Machine-learning estimates for known or invented materials

| crystal | space group | functional | result |
|---|---|---|---|
| CeOs2Ni2 | Fddd | ML-DFT (r2SCAN) | bulk modulus 195 GPa |
| RbInAsTe | P21 | ML-r2SCAN+rVV10 | mean electron effective mass 0.50 electron masses |